These calculated values have been blurred a little, so none is exact

| Compound | Space group | Case | Method | Remark | Result |
|---|---|---|---|---|---|
| 2H-molybdenum disulfide | - | fluorine dopant on a sulfur site adjacent to an oxygen dopant on a sulfur site | approximate DFT-HSE06 | - | (0/−) acceptor level below the conduction band -0.28 eV |
| beta-silicon nitride | - | silicon vacancy defect adjacent to oxygen at an interstitial site | approximate DFT-HSE06 | v_Si–O_i(-4) may not be converged; v_Si–O_i can rearrange into a lower defect | (3−/4−) transition level above the valence band 3.42 eV |
| InGaZnO4 | P2/m | Al on Ga's site next to Li on Zn's site, an ordered alloy | approximate DFT-HSE06 | - | acceptor ionization energy (0/−) 0.16 eV |
| β-gallium oxide | C2/m, No. 12 | nitrogen dopant on an oxygen site adjacent to a zirconium dopant on a gallium site | approximate DFT-HSE06 | - | binding energy for neutral pair from neutral constituents (isolated defects minus complex) 2.68 eV |
| zinc-blende boron nitride | - | beryllium dopant on a boron site adjacent to a nitrogen vacancy defect | approximate DFT-HSE06 | v_N can rearrange into a lower defect | binding energy for Be_B^{-} + v_N^{+} → (Be_B–v_N)^{0} (isolated defects minus complex) 1.68 eV |
| α-Al2O3 | R-3c | Mg on Al's site next to a vacancy of Al | approximate DFT-HSE06 | Mg_Al–v_Al can rearrange into a lower defect | (−/2−) double acceptor level above the valence band 1.93 eV |
| antiferrodistortive strontium titanate | - | sodium dopant on a strontium site adjacent to a scandium dopant on a titanium site | approximate DFT-HSE06 | sensitive to the host's soft mode; the perfect host can distort, which the reference lacks; the host may rearrange around Na_Sr–Sc_Ti(0) | binding energy for Na_Sr^{-} + Sc_Ti^{-} + 2 h⁺ → (Na_Sr–Sc_Ti)^{0} (isolated defects minus complex) 0.63 eV |
| rhombohedral lithium tantalate | R3c, No. 161 | diffusion of interstitial carbon, rhombohedral, net charge +4 | approximate DFT-r2SCAN | In r2SCAN a form with the displaced host atom further from the guest, or the host further rearranged, lies up to 0.2 eV below the lowest compact form | migration energy (E_m) for three-dimensional transport 1.36 eV |